Surrogate-model predictions:

Compound & Symmetry & System & Functional & Anharmonic linewidth/frequency (heat-capacity-weighted, %) \\
\hline
ZnO2 & Cmcm & at 300 K & ML-r²SCAN+U+rVV10 & 3.00 \\
CaMgS2 & Pmmn & at 300 K & ML-r2SCAN & 3.14 \\
K3NaIrO4 & C2/c, #15 & for T = 300 K & ML-r2SCAN & 4.56 \\
AgInHgTeSe4 & I-4 & at 300 K & ML-r²SCAN+rVV10 & 7.14 \\
MgZnSn2O6 & C2/c, #15 & for T = 300 K & ML-r2SCAN & 2.35 \\
TiTl2I3Br3O18 & P1 & at 300 K & ML-r2SCAN & 5.94 \\
SSe & P1, #1 & for T = 300 K & ML-r²SCAN+rVV10 & 3.61 \\
Cs2KMnF6 & I4/mmm, #139 & for T = 300 K & ML-r²SCAN+U & 6.68 \\
Ga6Cr4Se15 & Cm & at 300 K & ML-r²SCAN+rVV10 & 0.95 \\
Ca2BN2I & P21/m, #11 & for T = 300 K & ML-r2SCAN & 2.13 \\
Rb4ZnP2 & R-3m & at 300 K & ML-r²SCAN+rVV10 & 4.21 \\
Ga4Ru3O12 & P21/c, #14 & for T = 300 K & ML-r2SCAN & 1.65 \\
KCd4Si3As4P3 & Cc, #9 & for T = 300 K & ML-r²SCAN+rVV10 & 2.59 \\
Ti2InGaFe2O10 & Cmc21, #36 & for T = 300 K & ML-r²SCAN+U & 3.03 \\
ScSbS3 & R3m, #160 & for T = 300 K & ML-r²SCAN+rVV10 & 3.34 \\
MnFe3O4 & Cm, #8 & for T = 300 K & ML-r2SCAN & 1.77 \\
gallium chloride & I-4c2, #120 & for T = 300 K & ML-r²SCAN+rVV10 & 3.60 \\
Y4Cr2O9 & P-3c1, #165 & for T = 300 K & ML-r²SCAN+U & 1.84 \\
La3YTi2Fe2O12 & P21/c, #14 & for T = 300 K & ML-r²SCAN+U & 3.33 \\
α-NaFeO2-type potassium bismuth disulfide & - & for T = 300 K & ML-r²SCAN+rVV10 & 5.55 \\
CaYAgO3 & P1 & at 300 K & ML-r2SCAN & 2.98 \\
In2SbP & I-42d, #122 & for T = 300 K & ML-r2SCAN & 0.83 \\
magnesium silicon nitride & I-42d, #122 & for T = 300 K & ML-r2SCAN & 0.40 \\
sodium vanadium trioxide & R-3, #148 & for T = 300 K & ML-r²SCAN+U+rVV10 & 3.59 \\